Machine-learning estimates, not calculations

wurtzite AlN (P63mc), Mg on Al's site next to interstitial N by surrogate HSE06 (remark: shallow levels aren't counted) -> transition level above valence band (+1/0) 1.11 eV
4H-silicon carbide (P63mc), Ag–N defect pair (Ag_Si–N_i) by surrogate HSE06 (remark: shallow levels aren't counted) -> transition level below conduction band (0/-1) 1.9 eV
Ga2O3 (C2/m), Pd migration by the interstitial mechanism, β-phase, charge +3 by ML-estimated r²SCAN -> migration barrier 0.9 eV
α-quartz silica (P3221), Ca–Nb defect pair (CaSi–NbSi) by ML-HSE06 (remark: shallow levels aren't counted) -> transition level above valence band (+1/0) 1.91 eV
monoclinic hafnium oxide (P21/c), Ni–Ti defect pair (NiHf–TiHf) by estimated HSE06 -> binding energy (positive if they attract) (Ni_Hf(0) + Ti_Hf(0) → Ni_Hf–Ti_Hf(0)) 0.2 eV
monoclinic zirconia, Re–vacancy pair moving on the Zr sublattice, 1- charge state by ML-HSE06 -> migration barrier 3.33 eV
Si (silicon), H–Li defect pair (H_i–Li_i) by surrogate HSE06 -> binding energy (positive if they attract) (Fermi level at the conduction band's bottom) 1.09 eV
alpha-alumina (R-3c), I–Cr defect pair (I_O–Cr_i) by ML-HSE06 -> binding energy (positive if they attract) (I_O(+1) + Cr_i(-1) → I_O–Cr_i(0)) 1.36 eV